1. proustite Ag3AsS3 (11-20) on orthorhombic Ag2O3 (010): ML-r2SCAN+rVV10 (remark: this method failed a lab check) work of separation 1.96 J/m²
2. HfSi/GaN (0001): ML-r2SCAN with HSE06 band edges (remark: this method failed a lab check) electron barrier 0.51 eV